{"formula": "cubic Pd(100)/trigonal BeF₂(101̄0) interface", "xc": "ML-r2SCAN+rVV10 with HSE06 band edges", "remark": "this method failed a lab check", "Schottky barrier to the conduction band [eV]": 4.3}
{"formula": "InₓGa₁₋ₓAs (x = 0.9375)/InₓAl₁₋ₓAs (x = 0.25) heterojunction (substrate: GaSb(001))", "xc": "ML-HSE06 + spin-orbit coupling", "remark": "this method failed a lab check", "conduction band discontinuity ΔEc (positive if higher in the second layer) [eV]": 0.9}
{"formula": "a-SiO₂/(Dy,Ta)Ox/a-HfO₂ (Dy:Ta = 50:50 in the interlayer)", "xc": "ML-r2SCAN meta-GGA", "remark": "a learned potential made the glass; this method failed a lab check; the HfO2 is largely crystalline", "Vth shift [V]": -0.18}
{"formula": "glassy yttrium aluminum silicon oxynitride (Y₀.₅Al₀.₃₂Si₀.₁₈O₁.₃₂N₀.₁₈)", "xc": "ML-r2SCAN+rVV10", "remark": "a learned potential made the glass", "formation energy [eV atom⁻¹]": -3.3}
{"formula": "Ca₄SnO₅", "sg": "C2/m", "case": "vacancy-mediated oxygen self-diffusion, path: the easiest", "xc": "ML-r2SCAN on a learned potential's paths", "migration barrier Em [eV]": 1.4}
{"formula": "GeCoMnF6", "sg": "P42nm", "case": "at 300 K", "xc": "ML-r2SCAN+U", "isotopically pure lattice thermal conductivity [W/mK]": 2.0}
{"formula": "cubic CdTe(110)/cubic PbS(100) interface", "xc": "ML-r2SCAN+rVV10", "remark": "this method failed a lab check", "W_sep [J m⁻²]": 0.3}
{"formula": "CrPrV₂O₈(112) surface", "sg": "P4/nnc", "case": "from the bulk band edges", "xc": "ML-r2SCAN meta-GGA", "remark": "4f levels left out", "ionization potential (IP) [eV]": 7.0}
{"formula": "C-type Nd₂O₃", "case": "vacancy-mediated oxygen self-diffusion, ion charge: -2, path: the easiest", "xc": "ML-r2SCAN on a learned potential's paths", "migration barrier Em [eV]": 0.9}
{"formula": "Fm-3m Au(111) on Cmcm SnSe(010)", "xc": "ML-r2SCAN+rVV10 with HSE06 band edges", "remark": "this method failed a lab check", "Schottky barrier to the conduction band [eV]": 0.3}
{"formula": "ordered Mg₀.₆Zn₀.₄O", "sg": "I4/mmm", "case": "Li_{Mg} center", "xc": "an ML model of the study of a defect (r2SCAN, against HSE06's band edges)", "remark": "further charges may be stable", "E_f(defect) at EF = (EV + EC)/2 for the most favorable chemical potentials [eV]": -0.4}
{"formula": "Y₂MgPt₃Si₄(001) surface", "sg": "P4̄m2", "xc": "an ML model of the study of adsorption in HSE06+D4 (starting from r2SCAN+rVV10's structures)", "CO adsorption energy (HSE06+D4) [eV]": -1.4}
{"formula": "manganese in silver at 400 K", "xc": "ML-r2SCAN meta-GGA", "ΔG_seg (bulk → GB) [eV]": 0.0}
{"formula": "AlₓGa₁₋ₓAs (x = 0.8125)/In₀.₆₂₅Al₀.₂₅Ga₀.₁₂₅As₀.₂₅P₀.₇₅ heterojunction (substrate: Al₀.₉₃₇₅Ga₀.₀₆₂₅P(110))", "xc": "ML-HSE06 + spin-orbit coupling", "remark": "this method failed a lab check", "conduction band discontinuity ΔEc (positive if higher in the second layer) [eV]": 0.0}
{"formula": "LaAl₅Ni₂Ag₂Pt₆(100) surface", "sg": "P1", "xc": "ML-BEEF-vdW, on RPBE's structures", "Cl adsorption energy (BEEF-vdW) [eV]": -1.8}
{"formula": "Li(110) bonded to LaAlO₃(101̄4) (rhombohedral perovskite structure)", "xc": "ML-r2SCAN+rVV10", "remark": "this method failed a lab check", "W_sep [J m⁻²]": 1.2}
{"formula": "amorphous Sb23Si13Se10S28Te26", "xc": "an ML model of a learned potential", "density ρ [g/cm^3]": 4.2}
{"formula": "Sr₂Pd₆Sb", "sg": "C2/m", "case": "neutral V_{Sb} center, Sb-rich", "xc": "ML-r2SCAN meta-GGA", "energy of formation [eV]": 2.8}
{"formula": "KTlRe₂O₈", "sg": "P2₁", "xc": "ML-r2SCAN meta-GGA", "ε(0)": 8}
{"formula": "glassy Si₀.₆₂Ga₀.₂₃Al₀.₁₅O₁.₈₁", "xc": "ML-r2SCAN+rVV10", "remark": "a learned potential made the glass", "density ρ [g/cm^3]": 2.8}
{"formula": "2L-Zr₅P₂Te₄", "xc": "ML-r2SCAN+rVV10", "remark": "this method failed a lab check", "work of separation W_sep [J m⁻²]": 0.38}
{"formula": "Cu in Rh at 500 K", "xc": "ML-r2SCAN meta-GGA", "ΔG_seg (bulk → GB) [eV]": -0.2}
{"formula": "Sr₅Ga₆O₁₄(130) surface", "sg": "Cmc2₁", "xc": "ML-r2SCAN meta-GGA", "ionization potential (IP) [eV]": 4.9}
{"formula": "Y₅Sn₃/Ge(100) metal-semiconductor junction", "xc": "ML-r2SCAN with HSE06 band edges", "remark": "this method failed a lab check", "Schottky barrier to the conduction band [eV]": 0.3}